Crystal  Space group  System  Method  Surface energy [J/m^2]
TaCs3O4 (10-10) surface  P6_3  -  ML-DFT-r2SCAN  0.21
PbZnSb2 (110) surface  I-42d  -  ML-DFT-r2SCAN  0.38
LaAgP4O12  P21/c  (111) surface  ML-DFT-r2SCAN  0.58
LuPa3Sn3IrF6  Cm  (40-1) surface  ML-DFT-r2SCAN  0.65
ordered GdI0.5Cl2.5 (100) surface  I2_13  -  ML-DFT-r2SCAN  0.16
AgTe2I (102) surface  P2_1/c  -  ML-r2SCAN+rVV10  0.25
LaRh2Ga2  I4/mmm  (103) surface  ML-DFT-r2SCAN  1.26
Nb2TaTe2Se4 (01-12) surface  P3m1  -  ML-r2SCAN+rVV10  0.64
CuYAs2 (100) surface  P2_1/m  -  ML-r2SCAN+rVV10  1.20
Zn2Cu5Mg (105) surface  Immm  -  ML-DFT-r2SCAN  1.26
Al2RhTi3N (310) surface  Fd-3m  -  ML-DFT-r2SCAN  2.32
Na2BO3H (101) surface  Pnma  -  ML-DFT-r2SCAN  0.48